Estimates for ideal, clean interfaces

According to ML-predicted r²SCAN+rVV10, CuS2(100) deposited on BaZrO3(100) (remark: this method failed a lab check: work of separation) has a work of separation of 0.74 J/m². At the ML-predicted r²SCAN+rVV10 level, I-42d CuGaSe2(110) on Ibam Na3AgO2(011) shows a work of separation of 0.78 J/m².